Surrogate-model predictions

baddeleyite (ZrO2), Ca_Zr–Be_i pair by ML-HSE06 (remark: shallow levels aren't counted) -> ε(0/-2) − Ev 4.75 eV
zinc-blende GaAs (space group F-43m), I_As–O_As pair by surrogate HSE06 -> association energy for (I_As-O_As)^••• formed from I_As^•• + O_As^• (positive if bound) -0.3 eV